Rough figures, taken from calculations and perturbed at random

approximate HSE06 hybrid DFT predicts that Ta$_\text{Zr}$–Ge$_\text{Zr}$ in monoclinic ZrO$_{2}$ has a (+2/+1) level's depth below the conduction band minimum of 4.63 eV.